Machine-learning estimates, not calculations

P occupying one O site as a nearest neighbour of substitutional Li on the Zr site in monoclinic ZrO2 was studied in ML-predicted HSE06 (remark: shallow levels aren't counted), where its 0/-2 level relative to the VBM equals 3.46 eV. Within estimated HSE06, Ga on C's site next to O on C's site in 4H-SiC (remark: shallow levels aren't counted) is found to have a transition level above valence band (0/-1) of 2.49 eV. The Ag_Y-C_Y pair in cubic Y2O3 in Ia-3 was studied in ML-predicted HSE06 (remark: shallow levels aren't counted), where its (+2/+1) level measured from the valence band maximum equals 0.57 eV. C on Hf's site next to interstitial Cu in monoclinic HfO2 was studied in ML-predicted HSE06 (remark: shallow levels aren't counted), where its +3/+2 level, VBM-referenced equals 0.62 eV. A nearest-neighbor pair of a Li_i interstitial and Hf in place of one Al atom in θ-Al2O3 was studied in surrogate HSE06 (remark: shallow levels aren't counted), where its position of the +2/0 level above the VBM equals 4.92 eV. A complex of a Ge atom occupying a Mg site and a V_O vacancy in B1 MgO was studied in surrogate HSE06 (remark: shallow levels aren't counted), where its ε(+2/0) − E_V equals 4.35 eV. The 1NN complex of Ti occupying one In site with Si on the O sublattice in bixbyite In2O3 in Ia-3 was studied in surrogate HSE06 (remark: shallow levels aren't counted), where its transition level for +1/0 relative to the VBM equals 2.19 eV. A Co atom at an interstitial site beside a Cl interstitial in rutile GeO2 was studied in ML-predicted HSE06 (remark: shallow levels aren't counted), where its energy of the +4/+3 transition above the valence band top equals 0.19 eV. B on the Si sublattice adjacent to an interstitial Cu atom in α-quartz SiO2 in P3221 was studied in ML-predicted HSE06 (remark: shallow levels aren't counted), where its +1/0 thermodynamic level (from VBM) equals 2.74 eV. Substitutional Ta on the Si site adjacent to the Cl interstitial in diamond cubic Si in Fd-3m was studied in estimated HSE06 (remark: shallow levels aren't counted), where its transition level above valence band (+1/0) equals 0.74 eV. Ga on Zn's site next to W on Zn's site in crystalline InGaZnO4, with Ga and Zn ordered in rows was studied in ML-HSE06 (remark: shallow levels aren't counted), where its ε(+3/+2) referenced to the valence band edge equals 2.39 eV. Within estimated HSE06, Ag on La's site next to interstitial vanadium (V, which isn't a vacancy) in hexagonal La2O3 in P-3m1 (remark: shallow levels aren't counted) is found to have a donor level (0/+1) above E_v of 3.19 eV.